# ML estimates for materials that may not exist

| formula | space group | method | bulk modulus B0 [GPa] |
|---|---|---|---|
| Sc3Cu3Mn4 | I-43d | ML-r2SCAN | 82 |
| ScZrVOs3 | P4mm | ML-r2SCAN | 228 |
| CaTiInIr2 | I-4m2 | ML-r2SCAN | 126 |
| Ba3Gd2Ge2Se4 | R3m | ML-r2SCAN+rVV10 | 50.7 |
| Ca12CoV7O32 | P1 | ML-r2SCAN | 85 |
| Tb14Sc2Mn21Cr3Si40 | C2 | ML-r2SCAN | 107 |
| SrLiMn2O4 | P21/m | ML-r2SCAN+U | 111 |
| CoPd2PtSe8 | R-3m | ML-r2SCAN | 49.1 |
| Ca2GaAg2AsF6 | Fm-3m | ML-r2SCAN | 87 |
| Sr3Ca2Zn4InGa5 | Pmm2 | ML-r2SCAN+rVV10 | 47.9 |
| Ba2AuP | R3m | ML-r2SCAN+rVV10 | 27.5 |
| HoB | R-3m | ML-r2SCAN+D4 | 86 |
| Zr3ZnFe2As3N3 | P3m1 | ML-r2SCAN | 128 |
| In2Ta2Nb2N3 | P-3m1 | ML-r2SCAN | 185 |
| SnGe8S12 | P312 | ML-r2SCAN+rVV10 | 26.9 |
| Ti2MnIr2PdAl2 | P-4m2 | ML-r2SCAN | 213 |
| Li5Ti6H5N6O8 | C2/c | ML-r2SCAN+rVV10 | 84 |
| Ca2RuIr3Si4 | P-4m2 | ML-r2SCAN | 154 |
| Pt2Y3 | R-3 | ML-r2SCAN | 85 |
| GdY3Al4Ge8O28 | P1 | ML-PBEsol | 129 |
| Na2WO2F4 | Cm | ML-r2SCAN | 34.2 |
| Ca3PdZn3 | C2/m | ML-r2SCAN | 43.0 |
| Ta4CuP | P4/mcc | ML-r2SCAN | 228 |
| Nb18Al4Bi2O33 | Cm | ML-r2SCAN | 166 |